ScAsSe4    ML-estimated elastic stiffness constant C11    54 gigapascals